Estimates for ideal, clean interfaces

P42/mnm MoO2(001)/P-3m1 La2O2Se(0001)
functional: ML-r²SCAN+rVV10
remark: this method failed a lab check: work of separation
work of separation: 1.43 J/m²

P63/mmc Lu(10-10) on P-3m1 CaMg2As2(0001)
functional: ML-r²SCAN+rVV10
remark: this method failed a lab check: work of separation
work of separation: 1.66 J/m²

P4/mbm Hf3Si2(110)/Cmcm ScSi(010)
functional: ML-r²SCAN+rVV10
work of separation: 2.88 J/m²

Fm-3m Cu(111)/Cmcm DyCl3(010)
functional: ML-r²SCAN+rVV10
remark: this method failed a lab check: work of separation
work of separation: 0.58 J/m²